A fitted model's guesses.

We ran ML-r²SCAN+rVV10 on tetragonal K2PuCl6 (P4_2/n) and found that its density of states effective mass of holes is 6.9 m₀.